Estimated by a model fitted to DFT

HfO2 in Pca21, C replacing an O atom beside As replacing a Hf atom by ML-HSE06 → reaction energy gain for As_Hf(+1) + C_O(+6) → As_Hf–C_O(+7) -0.59 eV